Surrogate-model predictions

diamond cubic Si [Fd-3m], B on Si's site next to O on Si's site by ML-predicted HSE06 hybrid DFT => binding energy (positive if they attract) (B_Si(-1) + O_Si(0) → B_Si–O_Si(-1)) 0.37 eV
monoclinic ZrO2, Li–F defect pair (Li_i–F_O) by ML-estimated HSE06 hybrid DFT => binding energy (positive if they attract) (F_O(+1) + Li_i(0) → F_O–Li_i(+1)) 0.11 eV
monoclinic HfO2 [P21/c], Mo–As defect pair (Mo_Hf–As_O) by estimated HSE06 hybrid DFT (remark: shallow levels aren't counted) => transition level above valence band (+1/0) 3.12 eV
beta-Ga2O3 [C2/m], Zr–Lu defect pair (Zr_Ga–Lu_Ga) by estimated HSE06 hybrid DFT => binding energy (positive if they attract) (Lu_Ga(0) + Zr_Ga(+1) → Lu_Ga–Zr_Ga(+1)) 0.06 eV